Properties predicted by machine learning for known or invented materials (not first-principles results).

ML-r2SCAN with HSE06 band edges run on TiAl3/Si(111) (remark: this method failed a lab check) finished: electron injection barrier = 0.4 eV
ML-r2SCAN with HSE06 band edges run on ScNi on SiGe(001) (remark: this method failed a lab check) finished: electron injection barrier = 0.3 eV